ML-r²SCAN+rVV10 gives glassy (ZnO)0.73(SnO2)0.15(ZrO2)0.12 (remark: a learned potential made the glass) an average nearest-neighbor bond length of 2.026 angstrom.